Estimates, from a fitted model

For each compound: ML-estimated a lattice parameter [ångströms]; ML-estimated bulk modulus [GPa]
As0.46Al0.54 (Fm-3m): 6.165, 78
BeCa2Sb2 (P-3m1): 5.382, 44.8
Na2Mn3FeO8 (Fd-3m): 9.12, 109
VH3BaC2O3 (R-3): 8.47, 38.6
AuSr3N (Pm-3m): 5.358, 46.3
YbMn4B (P6/mmm): 6.127, 119
VNaPtO (P4/nmm): 3.482, 110
half-Heusler BiNiYb: 5.990, 87
Li2NiSn3S7.97Se0.03 (Fd-3m): 11.18, 57
Na0.1K0.9CeS2 (R-3m): 4.682, 42.0
Sn3P2 (R-3m): 3.992, 53
TmAgZnSb2 (P-3m1): 4.511, 58
NbCeSb (P6_3/mmc): 4.481, 78
Nb3Au0.7Pt0.3 (Pm-3n): 5.450, 213
Sr8Te7 (P2_13): 7.15, 36.8
CoNa2S2O (R-3m): 4.622, 41.0